Estimates from a network trained on simulations for real and hypothetical materials (not first-principles results)

ML-r2SCAN+rVV10 gives monoclinic RbCa₂SnRuS₆ (space group C2/m) a spacing of the two lowest conduction bands in the spin channel of the CBM of 0.67 eV.